ML estimates

According to ML-DFT (r2SCAN), MgZrTi₂ (P4mm) has a bulk-to-shear modulus ratio of 1.87.
At the ML-DFT (r2SCAN) level, SiGeBi₁₆Ir₂Rh₂ (Cm) shows a volume per atom of 28.7 A^3/atom.
According to ML-DFT (r2SCAN), V₄S₂ON (P3̄m1) has a vl of 7.12 km s⁻¹.
At the ML-r2SCAN shifted to the HSE06 gap level, CaAcPuO6 (P-31c) shows a long-wavelength refractive index of 2.09.